ML estimates for known or invented materials (not simulated directly).

ML-DFT (r2SCAN) run on Ta2Ge5 (space group Pmmn, orthorhombic) finished: shear modulus = 95 GPa